Estimates, from a fitted model

For each compound: ML-estimated total thermal conductivity [W/(cm K)]; ML-estimated enthalpy of formation [eV/atom]; ML-estimated highest phonon frequency [cm^-1]; ML-estimated melting point [K]; ML-estimated linear thermal expansion coefficient [10⁻⁶ K⁻¹]
Li1.92Ag0.08CO3: 0.0249, -2.02, 1600, 907, 23.9
Ag2Ge0.75Si0.25Te3: 0.00408, -0.10, 350, 816, 11.8
Yb0.63Sc1.37Si2O7: 0.051, -3.52, 1100, 2135, 4.0
ZnSnP0.99As1.01: 0.0390, -0.28, 340, 1111, 7.4
Fe3Ca2SrAs4: 0.0226, -0.78, 280, 1539, 16.5
MgCdTe2: 0.0253, -0.76, 250, 1254, 4.6
CoSi3: 0.216, -0.19, 450, 1274, 9.3
Ni2EuSb2: 0.156, -0.65, 230, 1473, 15.8
Sc0.09In0.91N: 0.225, -0.26, 630, 1709, 4.9
Ni0.95Mn0.05H2O2: 0.065, -1.15, 3600, 961, 15.8
Zn0.8316Cd0.0084Be0.04Ba0.12Se: 0.0138, -1.02, 370, 1514, 10.1
MnI: 0.0172, -0.51, 210, 1034, 25.5
Rb3KSe2: 0.0152, -1.31, 120, 1005, 30.8
AuBiCl2O: 0.0062, -0.84, 620, 767, 18.7
CuNa2As: 0.0201, -0.41, 260, 1004, 32.3
SiSnTe3: 0.0127, -0.23, 480, 840, 13.7